# A fitted model's guesses for materials that may not exist (not simulated directly)

ML-r²SCAN gives rhombohedral HfCu$_{2}$O$_{4}$ in R$\bar{3}$m an intrinsic resistivity at 300 K of 50 μΩ cm.
ML-r²SCAN gives cubic PdGa in Pm$\bar{3}$m an intrinsic resistivity at 300 K of 13.5 μΩ cm.
ML-r²SCAN predicts that monoclinic Ga$_{7}$C in C2/m has an intrinsic resistivity at 300 K of 25.6 μΩ cm.
ML-r²SCAN gives Cu4Si5Pd4 in R-3 an intrinsic resistivity at 300 K of 24.0 μΩ cm.